# Surrogate-model predictions for known or invented materials (not first-principles results)

crystal	space group	system	method	remark	result
AlGa<sub>7</sub>P<sub>8</sub>	F-43m	-	ML-DFT (r2SCAN)	-	predicted bandgap energy 1.81 eV
Pt(111) on Nb2C(01−11) (anti-CdI2 structure)	-	-	ML-r²SCAN+rVV10	this method failed a lab check	reversible work per unit area to separate the interface into two free surfaces 4.64 J/m^2
Bi<sub>2</sub>MnVO<sub>6</sub>	P1	-	ML-r²SCAN+U	-	effective hole mass 2.15 m0
P3221 SiO2(10-10) on Pm-3m BaZrO3(100)	-	-	ML-r²SCAN+rVV10	this method failed a lab check	work per unit area to separate the interface into two free surfaces 2.72 J/m^2
InSe	R3m	I<sub>Se</sub> defect	ML-hybrid DFT (HSE06)	further charges may be stable	ε(−/0) − E<sub>v</sub> 1.28 eV
BaCoV<sub>2</sub>O<sub>8</sub>	P-3	-	ML-r²SCAN, quasi-harmonic to first order	-	r²SCAN orientation-averaged coefficient of linear thermal expansion at 300 K 13.5 ×10⁻⁶ K⁻¹
Sr<sub>2</sub>CaWO<sub>6</sub>	Cm	-	ML-DFT (r2SCAN)	-	electronic dielectric constant 3.92
Ag15Hg8RbGe8Se32	P2	-	ML-HSEsol	-	formation energy from the elements -0.31 eV per atom